* ZrSi7Sb8 (F-43m): ML-r²SCAN bulk modulus B_0 51.4 GPa
* PtCu2Zn2Tl2Ti (P4/mmm, #123), (221)-oriented surface: ML-r²SCAN electron work function 4.09 eV
* Cd5Se4S (P3m1), As on S's site: an ML model of the study of a defect (r2SCAN+rVV10, against HSE06's band edges) (remark: further charges may be stable) defect formation energy E_f (E_F at midgap, most favorable chemical potentials) 0.87 eV
* Ba3O4 (I4/mmm, #139): ML-r²SCAN bulk modulus B_0 72 GPa